Estimates, from a fitted model

Columns: ML-estimated melting temperature T_m [K]; ML-estimated heat of formation [eV/atom]
Ta2Mn2O7, 1897 -2.8
Nb2Pd, 1872 -0.19
Ca4BiSb2, 1631 -1.1
RbY2Ag3S5, 1344 -1.4
W5As4, 1893 -0.12
TeCl2, 481 -0.51
CoSiPd6, 1431 -0.32
BeAg2F4, 758 -2.1
Ho26Fe8Si9, 1437 -0.52
cobalt(III) chloride (CoCl3), 515 -0.9
Pd6S5Cl2, 1098 -0.44
Al2BaGeSe6, 1220 -1.2
KGaTe2, 1040 -0.8
K3SmF6, 1286 -3.5
Li3GdCl6, 827 -2.3
K8CeO6, 1195 -1.9
TbTlS2, 1587 -1.7
Ba3AsI3, 1346 -1.9
CsEr2InS7, 1325 -1.5
C4O3, 398 -0.37
ZrMnSi [P-62m], 2013 -0.74
SnRu, 1770 -0.19
Si6P, 1430 -0.10
FePtSi, 1354 -0.49